Output of a DFT surrogate for real and hypothetical materials (not simulated directly).

With ML-r2SCAN, we obtain for triclinic TiNbSn<sub>2</sub> (space group #1) an estimated band gap of 0.00 eV.
Calculations on rhombohedral Ti<sub>2</sub>CIn (space group #166) with ML-r2SCAN yield an estimated band gap of 0.00 eV.
With ML-r2SCAN, we obtain for rhombohedral Ac<sub>3</sub>La<sub>3</sub>Pd<sub>2</sub>Pt<sub>16</sub> (space group #160) an estimated band gap of 0.00 eV.
Calculations on cubic Co<sub>3</sub>IrN (space group #221) with ML-r2SCAN yield an estimated band gap of 0.00 eV.
With ML-r2SCAN+rVV10, we obtain for orthorhombic Y<sub>3</sub>HfV<sub>2</sub>Se<sub>12</sub> (space group #63) an estimated band gap of 0.00 eV.
With ML-r2SCAN+rVV10, we obtain for monoclinic neodymium hydroxychloride (Nd(OH)<sub>2</sub>Cl) (space group #11) (remark: 4f levels left out) an estimated band gap of 5.26 eV.
With ML-r2SCAN+rVV10, we obtain for K2YScZn2S6 (space group Cmcm) an estimated band gap of 2.41 eV.
With ML-r2SCAN, we obtain for tetragonal Sr<sub>4</sub>InGe<sub>2</sub>Ir (space group #123) an estimated band gap of 0.00 eV.